Surrogate-model predictions

Lu₂WO₆ (100)/HfSe₃ (001) interface
functional: ML-estimated r²SCAN+rVV10
work of separation: 0.37 J/m²

film of Zn (0001) on N-terminated ε-Fe2N-type Ta₂N (1̄21̄1)
functional: ML-estimated r²SCAN+rVV10
remark: this method has passed no lab check, and failed one on pairs that react
work of separation: 2.08 J/m²

tetragonal ZrO₂ (101)/CdP₂ (100) interface
functional: ML-estimated r²SCAN+rVV10
work of separation: 0.59 J/m²

In (001)/LaGa₂ (101̄2) interface
functional: ML-estimated r²SCAN+rVV10
work of separation: 1.82 J/m²

Cu₂ZnSnS₄ (100)/CaTiO₃ (010) interface
functional: ML-estimated r²SCAN+rVV10
work of separation: 0.42 J/m²

LaRu₂ (110)/Nd₂O₂Se (011̄1) interface
functional: ML-estimated r²SCAN+rVV10
remark: this method failed a lab check: work of separation
work of separation: 1.56 J/m²

Bi₂Ir₂O₇ (100)/Ag (110) interface
functional: ML-estimated r²SCAN+rVV10
work of separation: 1.23 J/m²

Ir₃Si₄ (100)/BaNbO₃ (100) interface
functional: ML-estimated r²SCAN+rVV10
work of separation: 2.02 J/m²

P-3m1 MgO2H2(0001) on P63mc ZnO(10-10)
functional: ML-estimated r²SCAN+rVV10
work of separation: 0.99 J/m²

Na₂Te (110)/tetragonal GeO₂ (110) interface
functional: ML-estimated r²SCAN+rVV10
work of separation: 0.74 J/m²

Ni₃Sn₄ (001)/Ti₂C (100) interface
functional: ML-estimated r²SCAN+rVV10
work of separation: 2.47 J/m²

film of Ce (001) on rutile-type SnO₂ (100)
functional: ML-estimated r²SCAN+rVV10
remark: this method failed a lab check: a work of adhesion's change between two substrates
work of separation: 5.25 J/m²

Ta₂Ni (110)/MgCN₂ (011̄2) interface
functional: ML-estimated r²SCAN+rVV10
remark: this method failed a lab check: work of separation
work of separation: 1.81 J/m²

VNi₃ (112)/MgCN₂ (011̄2) interface
functional: ML-estimated r²SCAN+rVV10
remark: this method failed a lab check: work of separation
work of separation: 1.17 J/m²

Pt (110)/RbErS₂ (0001) interface
functional: ML-estimated r²SCAN+rVV10
remark: this method failed a lab check: work of separation
work of separation: 0.57 J/m²

Nb₃Se₄ (112̄0)/In (101) interface
functional: ML-estimated r²SCAN+rVV10
work of separation: 0.76 J/m²